AgTiIO₆ in P312 by ML-HSE → predicted band gap 1.76 eV
CsCrGeSe₃ in P4cc, temperature: 300 by ML-r²SCAN → r2SCAN-BTE orientationally averaged lattice thermal conductivity at room temperature in the isotopically pure limit 1.35 W m⁻¹ K⁻¹
Ca₃Rh₂Zn in P2₁/c by ML-r²SCAN → enthalpy of formation -0.41 eV per atom
ErGa₄Fe₃Ge (010) in Pnnm by ML-r²SCAN → r²SCAN ΔE_ads(H) -0.55 eV